| Crystal | Space group | Case | Theory | Remark | Result |
|---|---|---|---|---|---|
| Sc-terminated ScB2(11−21) (aluminium diboride structure)–Li(110) interface | - | - | ML-r²SCAN+rVV10 | this method failed a lab check | work of separation 1.5 J/m² |
| amorphous Al41Si39Sc20 oxide | - | - | ML-HSE06 | a learned potential made the glass | predicted gap with tail states 5.6 eV |
| Sn2AuAg | P21/m, monoclinic | - | ML-r2SCAN | - | bulk modulus 75 GPa |
| TcSrZr | I4mm, tetragonal | - | ML-PBEsol | - | phonon-limited resistivity at 300 K 34 μΩ cm |
| monolayer TiS3 on NiSi2(110) | - | - | ML-r²SCAN+rVV10 | - | unrelaxed work of separation 0.6 J/m² |
| CuAlO2(01−12) (delafossite structure)–Ta(110) interface | - | - | ML-r²SCAN+rVV10 | this method failed a lab check | work of separation 2.3 J/m² |
| Ca2NF | Fd-3m | C on N's site | ML-DD-RSH-CAM | further charges may be stable | transition level above valence band (0/-1) 2.8 eV |
| Au2Sr2Ba5 | P-3m1, trigonal | - | ML-r2SCAN | - | formation energy -0.4 eV/atom |
| Hg6GeSi2Se12(100) surface | I-42m, tetragonal | - | ML-r2SCAN | - | ionization energy 5.8 eV |
| Sr3B2Rh12(301) surface | P21, monoclinic | - | an ML model of the study of adsorption in HSE06+D4 (starting from r²SCAN's structures) | - | adsorption energy of H by HSE06+D4 -1.1 eV |
| Sn2Nd3Sr2BS3O9 | R3, rhombohedral | - | ML-r2SCAN | without LO-TO splitting | highest zone-center phonon frequency 1197 cm-1 |
| InMg2LiS4 | I-42m, tetragonal | In vacancy | ML-r²SCAN with HSE06 band edges | further charges may be stable | transition level above valence band (0/-1) 2.0 eV |
| Ni3Rb2Te4 | Fmmm, orthorhombic | - | ML-r²SCAN+rVV10 | - | formation energy -0.5 eV/atom |
| amorphous SiO2/HfO2 with a mixed-oxide dipole layer (75% Mg, 25% Na) | - | - | ML-r2SCAN | a learned potential made the glass; this method failed a lab check; the HfO2 is largely crystalline | threshold shift -0.75 V |
| ZrO2(001) (P42/nmc) contacted by Mo2N(001) (I41/amd), lattice match 2 | - | - | ML-r²SCAN+rVV10 with HSE06 band edges | this method failed a lab check | electron barrier 1.2 eV |
| Bi3ScO6 | P21/m, monoclinic | Bi self-interstitial, at the allowed chemical potentials that minimize its formation energy | ML-r²SCAN+rVV10 with HSE06 band edges | further charges may be stable | formation energy with Fermi level in mid gap 2.6 eV |
| SrI2Cl4 | Imma | - | ML-HSEsol | - | formation energy -1.2 eV/atom |
| R-3m Ca2PI(10-14) on C2/m CuAl(001) | - | - | ML-r²SCAN+rVV10 | this method failed a lab check | work of separation 1.3 J/m² |
| Y2Zn6PdPt | P42/mmc | - | ML-r2SCAN | - | predicted band gap 0.0 eV |
| Np5NaS8(102) surface | I-4, tetragonal | from the bulk band edges | ML-r2SCAN | - | ionization energy 4.1 eV |
| Bi2Se2S | I41md | carriers: electrons | ML-HSE06 with spin-orbit coupling where it matters, over all directions | - | mean electron effective mass 0.19 m_e |
| C8H12BrN3O3S | P21, monoclinic | - | ML-HSE06 | - | predicted band gap 4.3 eV |
| Pd3Cd2O8 | C2/m, monoclinic | - | ML-r2SCAN | - | shear modulus 40 GPa |
| Sr8P5F | I-4, tetragonal | neutral Sr vacancy, Sr-rich | ML-r²SCAN+rVV10 | - | formation energy 3.8 eV |